- orthorhombic MnMoZr [No. 62]: ML-r²SCAN volume 17.1 Å³ per atom
- orthorhombic Pd2Sm3Si2 [No. 63]: ML-r²SCAN width of hyperbolic range 0.000 eV
- orthorhombic FeHf2Ge6 [No. 71]: ML-r²SCAN volume 17.2 Å³ per atom
- orthorhombic ordered Sc2Al0.5Ga0.5Co3 [No. 44]: ML-r²SCAN wavelength (dip in reflectance) 511 nm
- orthorhombic NiHfCsP3O11 [No. 62]: ML-r2SCAN+U log moment slope with log volume -0.04
- monoclinic Pd7Se2 (001)/orthorhombic SrSn (010) junction: ML-r2SCAN+rVV10 contact potential 2.72 eV
- monoclinic NAsP6 [No. 12]: ML-r²SCAN sunlight absorbed by an opaque piece 61.4 %
- orthorhombic BiSbSe2S2 [No. 36]: ML-r2SCAN+rVV10 vibrational free energy (100 K) 18.9 meV/atom